Surrogate-model predictions

Ta (110) [Im-3m] on Th<sub>2</sub>N<sub>2</sub>Te (103) [I4/mmm] | estimated r²SCAN+rVV10 (remark: this method failed a lab check: work of separation) | work per unit area to separate the interface into two free surfaces 2.21 J/m²
YH<sub>2</sub> (111) [Fm-3m] on MnPt (101) [P4/mmm] | estimated r²SCAN+rVV10 | work per unit area to separate the interface into two free surfaces 2.19 J/m²
NiS (11-20) [R3m] on Ta<sub>2</sub>C (0001) [P-3m1] | estimated r²SCAN+rVV10 | work per unit area to separate the interface into two free surfaces 3.88 J/m²
FeNi (001) [P4/mmm] on Zr<sub>2</sub>Se (010) [Pnnm] | estimated r²SCAN+rVV10 | work per unit area to separate the interface into two free surfaces 3.22 J/m²
CuAu (101) [P4/mmm] on PtTe<sub>2</sub> (0001) [P-3m1] | estimated r²SCAN+rVV10 | work per unit area to separate the interface into two free surfaces 1.08 J/m²
BaI<sub>2</sub> (001) [Pnma] on Pr<sub>2</sub>O<sub>2</sub>S (0001) [P-3m1] | estimated r²SCAN+rVV10 | work per unit area to separate the interface into two free surfaces 0.39 J/m²
C2/c GdNbO4(010) on P42/nmc HfO2(100) | estimated r²SCAN+rVV10 | work per unit area to separate the interface into two free surfaces 1.61 J/m²
PbSe (111) [Fm-3m] on Ag<sub>5</sub>SbS<sub>4</sub> (110) [Cmc2<sub>1</sub>] | estimated r²SCAN+rVV10 | work per unit area to separate the interface into two free surfaces 0.64 J/m²
hexagonal TaS₂(0001) on a cubic K₂PtCl₆(111) substrate | estimated r²SCAN+rVV10 (remark: this method failed a lab check: work of separation) | work per unit area to separate the interface into two free surfaces 0.29 J/m²
LuRh<sub>2</sub> (110) [Fd-3m] on TaP (103) [I4<sub>1</sub>md] | estimated r²SCAN+rVV10 | work per unit area to separate the interface into two free surfaces 3.7 J/m²
SrTl (110) [Pm-3m] on In (110) [I4/mmm] | estimated r²SCAN+rVV10 | work per unit area to separate the interface into two free surfaces 1.28 J/m²
FeAl<sub>6</sub> (001) [Cmcm] on YB<sub>2</sub> (10-11) [P6/mmm] | estimated r²SCAN+rVV10 | work per unit area to separate the interface into two free surfaces 2.64 J/m²
HfB<sub>2</sub> (11-20) [P6/mmm] on SrMg<sub>2</sub>N<sub>2</sub> (10-11) [P-3m1] | estimated r²SCAN+rVV10 (remark: this method failed a lab check: work of separation) | work per unit area to separate the interface into two free surfaces 2.04 J/m²
Pm-3m HoMg(110) on P63/mmc Nb2GaC(10-10) | estimated r²SCAN+rVV10 | work per unit area to separate the interface into two free surfaces 2.25 J/m²
Hf<sub>3</sub>AlN (001) [Cmcm] on W<sub>5</sub>Si<sub>3</sub> (101) [I4/mcm] | estimated r²SCAN+rVV10 | work per unit area to separate the interface into two free surfaces 4.37 J/m²
Fm-3m NdTe(100) on P3121 B2O3(01-11) | estimated r²SCAN+rVV10 (remark: this method failed a lab check: work of separation) | work per unit area to separate the interface into two free surfaces 0.48 J/m²